Approximate values: calculated results with some random noise added.

For migration of the Ca_Ga–v_Ga pair in gallium arsenide (GaAs) (q=-4) (remark: The guest and the vacancy have formal charges of one sign, so they may repel, and be kept together only by the definition; The r2SCAN search in 216 sites also met a path whose top is at only about 1.9 eV; The lowest form's or the saddle's largest moves, in the smaller cell and then in HSE06, add up to over 0.8 Å, so HSE06's value is less sure), the 3D migration energy barrier E_m at the approximate r2SCAN level of theory is 1.5 eV.
Approximate HSE06 predicts the barrier to migration in the [0 1 1] direction for Ga migration by the interstitial mechanism in C (Fd-3m, diamond-cubic, charge +1) to be about 3.06 eV.
Checked the approximate HSE06 3D migration energy barrier E_m for diffusion of interstitial Hf in indium phosphide (InP) (q=+2) and got about 1.6 eV.
System: diffusion of interstitial Ru in monoclinic hafnium oxide (q=+1, unpaired electrons: 1); functional: approximate HSE06; migration energy in the (1 0 0) plane: about 3.10 eV.
Next is migration of the Y_Zr–v_Zr pair in monoclinic zirconia (q=-5) (remark: The guest and the vacancy have formal charges of one sign, so they may repel, and be kept together only by the definition), where approximate r2SCAN puts the barrier to migration in the [0 0 1] direction at 2.33 eV.
The table lists the approximate HSE06 3D migration energy barrier E_m for diffusion of interstitial Br in rhombohedral lanthanum aluminate (q=+1) as 1.68 eV.
Approximate HSE06 puts the 3D migration energy barrier E_m for diffusion of interstitial P in zinc-blende boron arsenide (q=+1) at about 1.70 eV.
The approximate HSE06 result for the 3D migration energy barrier E_m of diffusion of interstitial N in bixbyite indium oxide (q=+3) is 1.0 eV.
As for diffusion of interstitial Co in hexagonal lanthanum oxide (q=0, unpaired electrons: 1), the migration energy in the (0 0 1) plane with approximate r2SCAN comes out at 0.20 eV.
The approximate r2SCAN prediction for the 3D migration energy barrier E_m of diffusion of interstitial Mo in zinc-blende boron arsenide (q=0) (remark: In r2SCAN the search met a form with two or more host atoms on other elements' sites, 2.7 eV under the path's top) is about 3.80 eV.
Approximate r2SCAN puts the migration energy in the (0 0 1) plane for Ga migration by the vacancy mechanism in AlN (P63mc, wurtzite, on Al's site, paired with a vacancy of Al, charge -3) at 2.26 eV.
Density functional theory with approximate HSE06 puts the 3D migration energy barrier E_m for Te migration by the vacancy mechanism in C (Fd-3m, diamond-cubic, on C's site, paired with a vacancy of C, charge 0) (remark: r2SCAN's barrier changed by -0.51 eV from the smaller supercell to the larger, so it may not be converged in the cell's size) at about 10.56 eV.
